Estimates, from a fitted model

Table. ML-estimated band gap [eV].
TeCuBr8 | 1.7
PtI2 | 1.7
KGaTe2 | 1.6
Ba3Fe0.3Sc0.7SbO7 | 2.6
Ag1.8Cu1.2PS4 | 2.4
Tl4ZnHg4S2Br10 | 2.6
PbCu2GeSe3.4S0.6 | 1.3
P8Br0.3I1.7O11 | 3.8